About these data: all values are estimated by a machine-learned model of the named method and are neither calculated nor measured. Some random noise has been added.

Based on ML-predicted r2SCAN+rVV10, the work of separation (relaxed, with the impurity staying on whichever surface gives the lower energy) for the RuAl(110)-on-baddeleyite-type HfO2(111) interface carrying B at a coverage of 0.38 ML (remark: this method failed a lab check: a work of adhesion's change between two substrates) is estimated at 1.8 J/m².
In ML-predicted r2SCAN+rVV10, the relaxed work of separation associated with W(110) on LaAlO3(10-14) (rhombohedral perovskite structure) with 1/2 ML of B trapped beneath the film (remark: this method failed a lab check: a work of adhesion's change between two substrates) is 2.0 J/m².
For an interstitial Li atom immediately neighbouring one Ru atom in place of a host Ti atom in SrTiO3, the pair stabilization energy (energy saved by combining two neutral defects into a neutral complex) at the ML-predicted HSE06 level of theory is 2.9 eV.
As for a substitutional C atom in the interfacial region of TiAl2 (relaxed from COD 1528043)/Si(001) (remark: an idealized interface), the interfacial dopant segregation energy with ML-predicted r2SCAN comes out at -0.6 eV.
Property: binding energy (cost of moving the two defects far apart, all species neutral); system: the nearest-neighbour pair of one Ag atom in place of a host Ge atom and one Hf atom in an interstitial position in SiGe (F-43m); ML-predicted HSE06 value: 2.3 eV.
The ML-predicted r2SCAN film-substrate work of separation (including relaxation, with the impurity remaining on the surface where it is more stable) for an overlayer of Cu(001) on TaN-ended Ta2N(-12-11) (ε-Fe2N structure) with Mg at a coverage of 0.75 ML at the buried interface (remark: not checked against measurements) is 2.24 J/m2.
With the ML-predicted HSE06 functional, the sequential binding energy (energy with which the preformed neutral cluster holds one further neutral interstitial) for the vacancy-centred In2V cluster in Ge after capturing interstitial O works out to about 2.0 eV.
For the Mo interstitial in the interfacial region of YSi (CrB type)/SiGe(110) (remark: an idealized interface), the segregation energy (minimum dopant energy over interface sites minus its energy within the semiconductor) at the ML-predicted r2SCAN level of theory is -1.64 eV.
Q: What is the ML-predicted HSE06 binding energy for a single F atom replacing Si as a nearest neighbour of Ni on the Si sublattice in Si (remark: all defects neutral)? A: 1.9 eV.
Within ML-predicted HSE06, the defect binding energy (pair and separate parts all uncharged, positive means bound) for the Mg_Mo substitutional defect with the Te-on-S substitution as its nearest neighbour in bulk 2H-MoS2 comes to 0.7 eV.
When the Au(001)/IrSi(011) (MnP structure) interface with O at 0.93 monolayer coverage (remark: not checked against measurements) is treated with ML-predicted r2SCAN, the interfacial work of separation (both surfaces relaxed, impurity retained by the one that binds it more strongly) is 0.4 J/m2.
